The neutral point defect V_S in Na2Tm2US6 (#12) (S-rich) was studied in ML-r2SCAN, where its E_form equals 4.36 eV.